| Crystal | Space group | Functional | Vibrational contribution to the free energy at 600 K [meV atom⁻¹] |
|---|---|---|---|
| Ca14ZnNiO16 | P4/mmm | ML-r2SCAN+U | -63 |
| triclinic Ba6Sc2Ta3InO18 | P-1, no. 2 | ML-r2SCAN meta-GGA | -82 |
| tetragonal Y6Te9W2O33 | P-42m, no. 111 | ML-r2SCAN meta-GGA | -63 |
| hexagonal neodymium iron oxide NdFeO3 | P-62m, no. 189 | ML-r2SCAN+U | -62 |